Estimates for ideal, clean interfaces

Fm-3m Co2MnAl(110) on I-4 ZnAl2Te4(100) was studied in surrogate r²SCAN+rVV10 (remark: this method failed a lab check: work of separation), where its work of separation equals 1.1 J/m².
YSi$_2$(101) [I4$_1$/amd] on top of GaP(110) [F-43m] was studied in surrogate r²SCAN+rVV10 (remark: this method failed a lab check: work of separation), where its work of separation equals 1.2 J/m².
Within surrogate r²SCAN+rVV10, Fe$_3$Al$_2$Si$_4$(021) [Cmcm] on top of KLaO$_2$(10-14) [R-3m] (remark: this method failed a lab check: work of separation) is found to have a work of separation of 1.3 J/m².
LaCuOS(102) [P4/nmm] on top of AgLaOS(102) [P4/nmm] was studied in surrogate r²SCAN+rVV10, where its work of separation equals 1.7 J/m².
ZrH$_2$(101) [I4/mmm] on top of LaS(100) [Fm-3m] was studied in surrogate r²SCAN+rVV10, where its work of separation equals 1.2 J/m².
P63/mmc Mg(0001) on Fm-3m Ir(110) was studied in surrogate r²SCAN+rVV10, where its work of separation equals 4.2 J/m².
Within surrogate r²SCAN+rVV10, LaH$_2$(111) [Fm-3m] on top of HfTe$_5$(010) [Cmcm] is found to have a work of separation of 1.4 J/m².
P42/mnm TaO2(110) on I4/mmm NbPd3(101) was studied in surrogate r²SCAN+rVV10, where its work of separation equals 3 J/m².
TaN(100) [Fm-3m] on top of CaHI(001) [P4/nmm] was studied in surrogate r²SCAN+rVV10 (remark: this method failed a lab check: work of separation), where its work of separation equals 0.4 J/m².
I4/mcm W5Si3(101) on Pnnm CrB4(001) was studied in surrogate r²SCAN+rVV10, where its work of separation equals 4.8 J/m².
ZrSi(111) [Cmcm] on top of CaWO$_4$(001) [I4$_1$/a] was studied in surrogate r²SCAN+rVV10 (remark: this method failed a lab check: work of separation), where its work of separation equals 1 J/m².
Within surrogate r²SCAN+rVV10, MoTe$_2$(001) [P2$_1$/m] on top of Na$_2$Se(111) [Fm-3m] (remark: this method failed a lab check: work of separation) is found to have a work of separation of 0.3 J/m².
Within surrogate r²SCAN+rVV10, the Pt(111)/ScB$_2$(10−11) interface (remark: this method has passed no lab check, and failed one on pairs that react) is found to have a work of separation of 4.2 J/m².
Within surrogate r²SCAN+rVV10, the In(101)/ZnGa$_2$O$_4$(001) interface (remark: this method failed a lab check: a work of adhesion's change between two substrates) is found to have a work of separation of 0.9 J/m².
NbBO$_4$(100) [I4$_1$/amd] on top of HfS$_2$(0001) [P-3m1] was studied in surrogate r²SCAN+rVV10, where its work of separation equals 0.3 J/m².
Within surrogate r²SCAN+rVV10, the CuZn(110)/ZnAl$_2$O$_4$(001) interface (remark: this method failed a lab check: a work of adhesion's change between two substrates) is found to have a work of separation of 0.9 J/m².